Estimated by a model fitted to DFT

TiW(110) [bcc (110)] grown on NiGe(001) by surrogate r²SCAN+rVV10 -> interfacial work of separation 3.7 J m-2
hexagonal Co(10-11) grown on YGe(010) by surrogate r²SCAN+rVV10 -> interfacial work of separation 3.06 J m-2
Ni2B(101) (CuAl2 structure)/Ni(001) interface by surrogate r²SCAN+rVV10 (remark: this method has passed no lab check, and failed one on pairs that react) -> interfacial work of separation 4.69 J m-2
Pb2O3(10-1) grown on InP(100) by surrogate r²SCAN+rVV10 -> interfacial work of separation 2.01 J m-2